Provenance: each value below was estimated by a machine-learned model emulating the named method, and none was calculated or measured. Some random noise has been added.

The best-site segregation energy obtained with ML-predicted r2SCAN for the In_Si substitutional defect in the interfacial region of Mo₂C/SiGe(100) (remark: an idealized interface) is -1.0 eV.
The ML-predicted r2SCAN functional places the segregation energy per atom (most stable interface position minus a position inside the semiconductor) for an interstitial Cr atom at the buried interface of ScNiSi-covered Si(100) (remark: an idealized interface) at -1.7 eV.
Using ML-predicted r2SCAN, we find that the segregation energy (best interface site versus semiconductor bulk, negative values favour pile-up) for one Al atom in place of a host Si atom at the buried interface of Ni₃Ge (Cu3Au type)-covered Si(111) (remark: an idealized interface) is about -1.13 eV.
ML-predicted r2SCAN puts the best-site segregation energy for the Ga-on-Si substitution placed at the PtGe-on-Si(100) interface (remark: an idealized interface) at -0.8 eV.
For a substitutional In atom at the interface of Er₅Si₃ on SiGe(100) (remark: an idealized interface), the dopant segregation energy (best interface site relative to the semiconductor interior, negative if the interface is preferred) expected from ML-predicted r2SCAN is -1.6 eV.
This section concerns a single O interstitial at the plane of contact between LaSn₃ and Si(110) (remark: an idealized interface), whose interface segregation energy (referenced to the dopant inside the semiconductor, negative if the best interface site attracts it) in ML-predicted r2SCAN is about -1.6 eV.
Q: What is the ML-predicted r2SCAN interface segregation energy (lowest-energy interface site minus semiconductor bulk site) for interstitial Fe at the interface between PdCoO₂ (delafossite) and Si(111) (remark: an idealized interface)? A: -0.4 eV.
Method: ML-predicted r2SCAN; property: minimum segregation energy (interface minus semiconductor interior, at the most favourable site); structure: a single Zr interstitial sitting between the amorphous SiO₂ film and the Ge(100) surface (remark: an idealized interface; a learned potential made the glass); value: -5.8 eV.
Result for Te at a site normally held by Si at the interface of Si₃Ge(001) with an overlayer of amorphous Ta₀.₈B₀.₂O₂.₃ (remark: an idealized interface; a learned potential made the glass), ML-predicted r2SCAN level, interfacial segregation energy: about -1.4 eV.
In ML-predicted r2SCAN, the best-site segregation energy (interface minus semiconductor interior) associated with Ca on Si(111) with an extra S atom between lattice sites at the interface (remark: an idealized interface) is -4.5 eV.
With ML-predicted r2SCAN, the segregation energy (best interface site versus semiconductor bulk, negative values favour pile-up) for an interstitial H atom at the ZrMo₂/Si(110) interface (remark: an idealized interface) is -1.3 eV.
The ML-predicted r2SCAN result for the segregation energy (dopant energy at the best interface site minus that inside the semiconductor) of the Ti interstitial at the Si(111) face beneath a layer of TiNi₃ (remark: an idealized interface) is about -3.47 eV.
The predicted bulk-to-interface segregation energy for the O interstitial sitting between the NbN film and the Si(100) surface (remark: an idealized interface), using ML-predicted r2SCAN, is -1.2 eV.
The ML-predicted r2SCAN prediction for the energy of segregation (dopant at the optimal interface site minus dopant in the semiconductor) of a single Te atom replacing Si at the interface between amorphous Al₂Ti₂O₇ and Si(100) (remark: an idealized interface; a learned potential made the glass) is -0.74 eV.
The segregation energy (minimum dopant energy over interface sites minus its energy within the semiconductor) for the S_i defect at the interface of amorphous La₀.₉Ga₀.₁O₁.₅ on SiGe(100) (remark: an idealized interface; a learned potential made the glass), according to ML-predicted r2SCAN, is -2.2 eV.
The minimum segregation energy (interface minus semiconductor interior, at the most favourable site) for substitutional Ga on the Si site sitting between the Nb₃Sn (relaxed from COD 1523423) film and the Si(100) surface (remark: an idealized interface), according to ML-predicted r2SCAN, is about -1.26 eV.
In the case of one C atom in an interstitial position located at the Ge(100)/PtGe₂ boundary (remark: an idealized interface), the dopant segregation energy (best interface site relative to the semiconductor interior, negative if the interface is preferred) from ML-predicted r2SCAN is -2.3 eV.
In ML-predicted r2SCAN, the segregation energy per atom (most stable interface position minus a position inside the semiconductor) associated with Be on a host lattice site placed at the CuAl-on-Si(111) interface (remark: an idealized interface) is about -1.3 eV.
